Estimates, from a fitted model

ML-estimated static relative permittivity:
CrNb5Ti2Ca2O20: 33
SnTaTbO6: 20
NbTmBa2O6: 37
Bi3Gd3Ca4SeO12: 22
Ta3DyBa3O12: 29
CeSeO4: 11
CrEuS3: 17
Mg4Nb2O8.85S0.15 (space group No. 165): 13
Nb2HfNa6O10: 14
Hg2Ta3Rb3O11: 29
Ba0.85Sr0.15ZnPF: 16
Ag2Lu2B2TeO10: 12
PrCa4B3S10: 11
Re2LiP3O12: 7.6
CuTa2ZrO8 (space group No. 13): 25
RbV2O5: 10
Zr3EuCa3SO12: 18
Ba2La0.0144Ce0.0036DyNbO6.04: 41
lanthanum dysprosium oxide: 28
Ba1.92Nd0.0368La0.0032Ce0.04MgGe2O7: 9
Li13Al5B6S23: 7.2
Ba0.9Ca0.1F2: 8
TeAlBO4: 7.6
Ba0.9Ni0.1V2O6: 12